| crystal | space group | functional | remark | estimated VBM–CBM gap [eV] |
|---|---|---|---|---|
| In6MgHf5 | Immm | ML-r2SCAN meta-GGA | - | 0.0 |
| Bi3NiGa3O10 | Pbcm | ML-r2SCAN meta-GGA | - | 1.7 |
| Cu3ZnNd4 | Cmmm | ML-r2SCAN+rVV10 | 4f levels left out | 0.0 |
| Ru8CsSi6As2 | P4/mmm | ML-r2SCAN meta-GGA | - | 0.0 |
| Ga9Cu2Sr3 | Immm | ML-r2SCAN meta-GGA | - | 0.0 |
| Ca5LaIn6 | Cmmm | ML-r2SCAN meta-GGA | - | 0.0 |
| Pd2AsTe | P4/mmm | ML-r2SCAN meta-GGA | - | 0.0 |
| ZnZr9Mg2 | P4/mmm | ML-r2SCAN meta-GGA | - | 0.0 |
| Mg3Ca4H14 | P-62m | ML-r2SCAN meta-GGA | - | 3.5 |
| Zn4AgNi | F-43m | ML-r2SCAN meta-GGA | - | 0.0 |
| TcZnO3 | Pca2_1 | ML-r2SCAN meta-GGA | - | 1.4 |
| HfHgLi2F8 | I-4 | ML-r2SCAN+rVV10 | - | 4.5 |